Properties predicted by machine learning for known or invented materials (not calculations)

## indium aluminum oxide (InAlO3) (space group P21/c), native Al interstitial, in the growth that favours it most
ML-r²SCAN with HSE06 band edges results
remark: further charges may be stable
formation energy (EF = Eg/2): 0.70 eV

## SrCaSi (space group Pnma), Ni on Si's site, in the growth that favours it most
ML-r²SCAN with HSE06 band edges results
remark: further charges may be stable
formation energy (EF = Eg/2): 1.39 eV